rhombohedral AgBe2AlS4 [R-3m, no. 166], neutral S vacancy defect (Vac_S), S-rich conditions; ML-HSE06; formation energy: 2.32 eV
TiSe2 (0001) [P-3m1] contact on ZnSe (111)B [F-43m], fit 3; ML-r²SCAN+rVV10 with HSE06 band edges (remark: this method failed a lab check); electron barrier: 2.23 eV
MgS0.375Te0.625/CdTe heterojunction, strained to Zn0.0625Cd0.9375Te (001); ML-HSE06 + SOC (remark: this method failed a lab check); electron barrier from the first layer into the second: -0.68 eV
ReIrAl3 [P3m1]; ML-HSE06; estimated band gap: 0.00 eV
La4C3 [C2/c], (111) surface; ML-r²SCAN; work function: 2.26 eV
tetragonal Ga2IrAg3 [P4/mmm, no. 123]; ML-r²SCAN; shear modulus: 36.3 GPa
Co59Zr9B32 metallic glass (at.%); ML-r²SCAN (remark: a learned potential made the glass; the modulus is about 15% above a fully relaxed glass's); Young's modulus: 200 GPa
bilayer GaGeSe; ML-r²SCAN+rVV10 (remark: this method failed a lab check); work of separation: 0.251 J/m²
Pt3Ba on amorphous SiO2; ML-r²SCAN (remark: a learned potential made the glass); unrelaxed work of separation: 1.09 J/m²
monoclinic Cr3Pt4 [P2/m, no. 10]; ML-PBEsol; phonon-limited resistivity at 300 K: 46.1 μΩ cm
rhombohedral Ho2Fe3Al [R-3m, no. 166]; ML-r²SCAN; plasma frequency: 2.33 eV
fcc elemental rhodium, dilute limit of Al doping; ML-r²SCAN; heat of solution from its element: -2.01 eV
cubic Gd3SiC [Pm-3m, no. 221]; ML-r²SCAN; formation energy: -0.54 eV/atom
Cs2PtC2 (10-10) [P-3m1] covered by AgI (110) [F-43m]; ML-r²SCAN+rVV10 with HSE06 band edges; valence offset (film less substrate): -2.30 eV
Ra5SrMg2Si4O16 [P2/c]; ML-r²SCAN; electronic permittivity by r2SCAN: 3.20
monoclinic Sr2AlSiP [P2_1/m, no. 11]; ML-r²SCAN+rVV10; estimated band gap: 0.33 eV
tetragonal Sc5Si4 [P4_12_12, no. 92]; ML-r²SCAN, quasi-harmonic to first order; mean linear thermal expansion at 300 K by r2SCAN: 10.3 10⁻⁶/K
triclinic KNb2Cl11 [P-1, no. 2]; ML-HSE06; estimated band gap: 3.25 eV
R-3c InBO3(10-14) on P-3m1 Nd2Se2S(0001); ML-r²SCAN+rVV10 with HSE06 band edges (remark: 4f levels left out); valence offset (film less substrate): -2.56 eV
triclinic Hf15ZnIn3Ga11Co4 [P1, no. 1]; ML-r²SCAN; plasma frequency: 1.75 eV
YPtSb (110) [F-43m] covered by SrSnO3 (001) [Pnma]; ML-r²SCAN+rVV10 with HSE06 band edges; valence offset (film less substrate): -3.65 eV
monoclinic C8S18Si2 [P2_1/c, no. 14]; ML-r²SCAN+rVV10; mean electron effective mass: 2.58 m_e
Ta3CoTeNO12 [P-1]; ML-r²SCAN+rVV10; estimated band gap: 1.35 eV
monolayer arsenene on Pd(100); ML-r²SCAN+rVV10 with HSE06 band edges (remark: this method failed a lab check); electron barrier: 0.98 eV